Estimated by a model fitted to DFT

Task: estimate the ML-estimated r²SCAN+rVV10 result for Fd-3m SrPd2 (111) on top of P63/mmc Ti2GaN (0001).
Answer: interface separation energy 2.65 J m⁻²

Task: estimate the ML-estimated r²SCAN+rVV10 result for C2/m NbTe2 (10-1) on top of P-3m1 Ho2O2Se (01-11) (remark: this method failed a lab check: work of separation).
Answer: interface separation energy 0.56 J m⁻²

Task: estimate the ML-estimated r²SCAN+rVV10 result for Pm-3m ErMg (111) on top of Cmcm ScGe2 (010).
Answer: interface separation energy 2.78 J m⁻²

Q: What does ML-estimated r²SCAN+rVV10 give for Cmcm Fe3Al2Si4(010) on Fm-3m PbS(110) (remark: this method failed a lab check: work of separation)?
A: The interface separation energy is 1.53 J m⁻².

Q: What does ML-estimated r²SCAN+rVV10 give for P63/mmc Ti3SiC2 (0001) on top of P42/mnm GeO2 (101) (remark: this method failed a lab check: work of separation)?
A: The interface separation energy is 5.72 J m⁻².

Task: estimate the ML-estimated r²SCAN+rVV10 result for Pm-3m LaMg (100) on top of Fm-3m Ag (111).
Answer: interface separation energy 1.93 J m⁻²

Q: What does ML-estimated r²SCAN+rVV10 give for Fd-3m LaMg2 (100) on top of Fm-3m Mg2Ge (110) (remark: this method failed a lab check: work of separation)?
A: The interface separation energy is 1.57 J m⁻².

Task: estimate the ML-estimated r²SCAN+rVV10 result for Im-3m K(100) on P213 PdGa(100).
Answer: interface separation energy 1.12 J m⁻²